Note: every value here is a machine-learned estimate of the named method's result; none was calculated or measured. Some random noise has been added.

Note that the ML-estimated HSE06 hybrid DFT binding energy E_b (> 0 is attractive) for neutral pair from neutral constituents for C_P-Li_i in zinc-blende InP (F-43m) is 1.1 eV.
Applied to Pd (001)/RuO2 (100) (rutile type) with 0.82 ML of O between film and substrate (remark: not checked against measurements), ML-estimated r2SCAN meta-GGA gives the relaxed work of separation as 1.24 J/m².
Our ML-estimated HSE06 hybrid DFT estimate of the binding energy (positive if they attract) (between neutral defects) for the C$_{\mathrm{i}}$–Bi$_{\mathrm{Sr}}$ complex in tetragonal SrTiO$_3$ is about 2.4 eV.
Evaluating the association energy for neutral pair from neutral constituents (isolated defects minus complex) for a defect pair of Zr at an interstitial site and a Cl-on-O substitution in hexagonal La2O3 with ML-estimated HSE06 hybrid DFT gives -0.04 eV.
